{"formula": "GaAuS3O6F3", "sg": "P21", "case": "(112) surface", "xc": "ML-r2SCAN+rVV10", "ionization potential [eV]": 7.3}
{"formula": "orthorhombic Cd2RhO5", "sg": "#33", "case": "(010) facet", "xc": "ML-r2SCAN meta-GGA", "ionization potential [eV]": 5.9}